CuPd (110) deposited on Ta-terminated tantalum nitride (101̄2) (tungsten carbide structure) was studied in ML-r2SCAN+rVV10 (remark: this method failed a lab check), where its work of separation equals 4.21 J m⁻².
Within ML-r2SCAN+rVV10, platinum (001) deposited on sodium oxide (110) (antifluorite structure) (remark: this method failed a lab check) is found to have a work of separation of 1.65 J m⁻².
thallium (0001) deposited on S-terminated Ti₂SC (0001) (211 MAX structure) was studied in ML-r2SCAN+rVV10 (remark: this method failed a lab check), where its work of separation equals 1.13 J m⁻².
Within ML-r2SCAN+rVV10, barium (110) deposited on V-terminated SrVO₃ (001) (cubic perovskite structure) (remark: this method failed a lab check) is found to have a work of separation of 2.52 J m⁻².
Within ML-r2SCAN+rVV10, gold (001) deposited on zinc tungstate (010) (wolframite structure) (remark: this method failed a lab check) is found to have a work of separation of 0.62 J m⁻².
Within ML-r2SCAN+rVV10, vanadium (110) deposited on diniobium carbide (0001) (anti-CdI2 structure) (remark: this method failed a lab check) is found to have a work of separation of 5.25 J m⁻².
Within ML-r2SCAN+rVV10, gallium (010) deposited on dititanium nitride (111) (anti-rutile structure) (remark: this method failed a lab check) is found to have a work of separation of 2.25 J m⁻².
tungsten (110) deposited on indium oxide (112̄0) (corundum structure) was studied in ML-r2SCAN+rVV10 (remark: this method failed a lab check), where its work of separation equals 3.25 J m⁻².
Within ML-r2SCAN+rVV10, copper (111) deposited on silicon nitride (101̄0) (β-silicon nitride structure) (remark: this method failed a lab check) is found to have a work of separation of 1.94 J m⁻².
TiAl(101) on CaWO4(001) (scheelite structure) was studied in ML-r2SCAN+rVV10 (remark: this method failed a lab check), where its work of separation equals 1.38 J m⁻².
Within ML-r2SCAN+rVV10, tantalum (110) deposited on Mg-terminated potassium magnesium fluoride (001) (cubic perovskite structure) (remark: this method failed a lab check) is found to have a work of separation of 0.62 J m⁻².
iron (110) deposited on lanthanum hexaboride (111) (calcium hexaboride structure) was studied in ML-r2SCAN+rVV10 (remark: this method failed a lab check), where its work of separation equals 2.92 J m⁻².
Co(0001) on Mo-ended MoB2(0001) (rhombohedral MoB2 structure) was studied in ML-r2SCAN+rVV10 (remark: this method failed a lab check), where its work of separation equals 4.99 J m⁻².
Within ML-r2SCAN+rVV10, Ir(111) on MgGa2O4(001) (spinel structure) (remark: this method failed a lab check) is found to have a work of separation of 1.03 J m⁻².
scandium (0001) deposited on S-terminated Ti₂SC (0001) (211 MAX structure) was studied in ML-r2SCAN+rVV10 (remark: this method failed a lab check), where its work of separation equals 3.73 J m⁻².
Within ML-r2SCAN+rVV10, Pb(001) on PtCoO2(11−20) (delafossite structure) (remark: this method failed a lab check) is found to have a work of separation of 1.54 J m⁻².
bismuth (0001) deposited on B-terminated zirconium diboride (0001) (aluminium diboride structure) was studied in ML-r2SCAN+rVV10 (remark: this method failed a lab check), where its work of separation equals 1.58 J m⁻².
barium (110) deposited on Al-terminated Nb₂AlC (0001) (211 MAX structure) was studied in ML-r2SCAN+rVV10 (remark: this method failed a lab check), where its work of separation equals 1.63 J m⁻².
Within ML-r2SCAN+rVV10, iron (110) deposited on iridium oxide (100) (rutile structure) (remark: this method failed a lab check) is found to have a work of separation of 4.12 J m⁻².
Within ML-r2SCAN+rVV10, titanium nitride (001) deposited on magnesium carbonate (101̄4) (calcite structure) (remark: this method failed a lab check) is found to have a work of separation of 0.52 J m⁻².
calcium (111) deposited on magnesium titanate (0001) (ilmenite structure) was studied in ML-r2SCAN+rVV10 (remark: this method failed a lab check), where its work of separation equals 2.05 J m⁻².
aluminum (001) deposited on nickel germanide (111) (MnP structure) was studied in ML-r2SCAN+rVV10 (remark: this method failed a lab check), where its work of separation equals 2.31 J m⁻².
CuZn(110) on Mg2SiO4(100) (olivine structure) was studied in ML-r2SCAN+rVV10 (remark: this method failed a lab check), where its work of separation equals 0.88 J m⁻².
ruthenium aluminide (110) deposited on dititanium nitride (101) (anti-rutile structure) was studied in ML-r2SCAN+rVV10 (remark: this method failed a lab check), where its work of separation equals 3.50 J m⁻².